Values estimated by a neural network.

According to ML-r²SCAN with HSE06 band edges, substitutional Cd on the O site (CdO) in lithium niobite (R3m) (remark: further charges may be stable) has a (1+/0) charge transition level above the VBM of 0.69 eV. According to ML-r²SCAN, AcCu2Al3 (P6/mmm) has a B_0 of 92 GPa.